According to ML-HSE06, a (001)-oriented surface of tetragonal barium trisulfide (space group P-421m) (from the bulk band edges) has a valence band maximum below the vacuum level of 6.57 eV.
According to ML-HSE06, a (010)-oriented surface of orthorhombic Mg3OS2 (space group Immm) (from the bulk band edges) has a valence band maximum below the vacuum level of 5.63 eV.